ML-r2SCAN gives NaNb3O8 (P63mc) (at 300 K) a κL (isotopically pure) of 2.0 W m⁻¹ K⁻¹.

ML-r2SCAN+U gives La9Mo2IrO21 (Cmcm, #63) (for T = 300 K) a κL (isotopically pure) of 2.5 W m⁻¹ K⁻¹.

ML-r2SCAN gives CaMnBeP2 (P-1, #2) (for T = 300 K) a κL (isotopically pure) of 6 W m⁻¹ K⁻¹.

ML-r2SCAN+U predicts that CaMgPd3O8 (R-3m, #166) (for T = 300 K) has a κL (isotopically pure) of 21 W m⁻¹ K⁻¹.

ML-r2SCAN+rVV10 predicts that K3SbSeS3 (R3c, #161) (for T = 300 K) has a κL (isotopically pure) of 0.4 W m⁻¹ K⁻¹.

ML-r2SCAN+rVV10 gives Nd2CuInS5 (Pnma, #62) (for T = 300 K) a κL (isotopically pure) of 1.5 W m⁻¹ K⁻¹.

ML-r2SCAN gives KNa(SH)2 (C2/m, #12) (for T = 300 K) a κL (isotopically pure) of 1.0 W m⁻¹ K⁻¹.

ML-r2SCAN gives BaZn7O8 (P3m1, #156) an average lattice thermal conductivity κL at 300 K without isotope scattering (Boltzmann transport equation, r2SCAN) of 6 W m⁻¹ K⁻¹.

ML-r2SCAN predicts that MgPdO3 (R3c, #161) has an average lattice thermal conductivity κL at 300 K without isotope scattering (Boltzmann transport equation, r2SCAN) of 37 W m⁻¹ K⁻¹.

ML-r2SCAN+U predicts that SrFeSi2O6 (C2/c, #15) (for T = 300 K) has a κL (isotopically pure) of 5 W m⁻¹ K⁻¹.

ML-r2SCAN predicts that Zr2ON2 (P1, #1) (for T = 300 K) has a κL (isotopically pure) of 10 W m⁻¹ K⁻¹.

ML-r2SCAN gives BaY2MnS5 (I4/mcm, #140) (for T = 300 K) a κL (isotopically pure) of 1.3 W m⁻¹ K⁻¹.

ML-r2SCAN gives La3Y2AlCr3O18 (P1, #1) (temperature: 300) an average lattice thermal conductivity κL at 300 K without isotope scattering (Boltzmann transport equation, r2SCAN) of 1.6 W m⁻¹ K⁻¹.

ML-r2SCAN gives KCuPtS3 (P63/mcm, #193) (for T = 300 K) a κL (isotopically pure) of 4 W m⁻¹ K⁻¹.

ML-r2SCAN gives Sr2AgCuF8 (P21/c) (at 300 K) a κL (isotopically pure) of 1.6 W m⁻¹ K⁻¹.

ML-r2SCAN+U predicts that Ca12Ti11MoH3O35 (P1, #1) (for T = 300 K) has a κL (isotopically pure) of 3.2 W m⁻¹ K⁻¹.

ML-r2SCAN+rVV10 gives MgCdBr4 (P2/m, #10) (temperature: 300) an average lattice thermal conductivity κL at 300 K without isotope scattering (Boltzmann transport equation, r2SCAN) of 2.0 W m⁻¹ K⁻¹.

ML-r2SCAN predicts that Ba3HfSe5 (P63/mcm) (at 300 K) has a κL (isotopically pure) of 1.0 W m⁻¹ K⁻¹.

ML-r2SCAN+U predicts that AgCoO2 (C2/m, #12) (for T = 300 K) has a κL (isotopically pure) of 69 W m⁻¹ K⁻¹.

ML-r2SCAN predicts that Zn2As2O7 (C2/m, #12) has an average lattice thermal conductivity κL at 300 K without isotope scattering (Boltzmann transport equation, r2SCAN) of 2.0 W m⁻¹ K⁻¹.

ML-r2SCAN predicts that Cu2BeGeS4 (I-4, #82) has an average lattice thermal conductivity κL at 300 K without isotope scattering (Boltzmann transport equation, r2SCAN) of 9 W m⁻¹ K⁻¹.

ML-r2SCAN+rVV10 gives Ba4GePb8Se15 (R-3m, #166) an average lattice thermal conductivity κL at 300 K without isotope scattering (Boltzmann transport equation, r2SCAN) of 0.6 W m⁻¹ K⁻¹.

ML-r2SCAN predicts that Ba3CaO4 (I4/mmm, #139) has an average lattice thermal conductivity κL at 300 K without isotope scattering (Boltzmann transport equation, r2SCAN) of 1.9 W m⁻¹ K⁻¹.

ML-r2SCAN+rVV10 predicts that MgGe2 (P21/c) (temperature: 300) has an average lattice thermal conductivity κL at 300 K without isotope scattering (Boltzmann transport equation, r2SCAN) of 4 W m⁻¹ K⁻¹.

ML-r2SCAN gives La3CuSiS7 (P63, #173) (for T = 300 K) a κL (isotopically pure) of 2.8 W m⁻¹ K⁻¹.

ML-r2SCAN predicts that Ba2Sr2Nd2Mg4W2O17 (Cm, #8) (for T = 300 K) has a κL (isotopically pure) of 2.3 W m⁻¹ K⁻¹.

ML-r2SCAN+rVV10 predicts that Ba2SnTe3 (Pnma) has an average lattice thermal conductivity κL at 300 K without isotope scattering (Boltzmann transport equation, r2SCAN) of 0.9 W m⁻¹ K⁻¹.

ML-r2SCAN+rVV10 gives Bi4Cr2Se9 (P-3c1, #165) an average lattice thermal conductivity κL at 300 K without isotope scattering (Boltzmann transport equation, r2SCAN) of 1.2 W m⁻¹ K⁻¹.

ML-r2SCAN gives Rb2Mn3S4 (P2/c) (at 300 K) a κL (isotopically pure) of 1.2 W m⁻¹ K⁻¹.

ML-r2SCAN+U predicts that Zn2GaRh3O8 (R-3m, #166) (for T = 300 K) has a κL (isotopically pure) of 37 W m⁻¹ K⁻¹.

ML-r2SCAN+U predicts that stibivanite-2O (VSb2O5) (for T = 300 K) has a κL (isotopically pure) of 2.4 W m⁻¹ K⁻¹.

ML-r2SCAN+rVV10 gives Ca3CdO4 (Cmmm, #65) an average lattice thermal conductivity κL at 300 K without isotope scattering (Boltzmann transport equation, r2SCAN) of 11 W m⁻¹ K⁻¹.